Properties predicted by machine learning for possibly hypothetical materials (not first-principles results):

## glassy Nb<sub>2</sub>O<sub>5</sub>-TiO<sub>2</sub> (molar ratio 62.6:37.4)
ML-r2SCAN+rVV10 results
remark: a learned potential made the glass
energy of formation: -2.93 eV/atom

## SnGaCu<sub>6</sub> (Pmm2, no. 25)
ML-r2SCAN results
formation energy: -0.02 eV/atom